Machine-learning estimates, not calculations

ML-HSE06 gives Zn at a site normally held by Zr with Sn occupying one Zr site as its nearest neighbour in monoclinic ZrO2 a binding energy (attraction positive) for Sn_Zr(0) + Zn_Zr(-2) → Sn_Zr–Zn_Zr(-2) of 0.18 eV.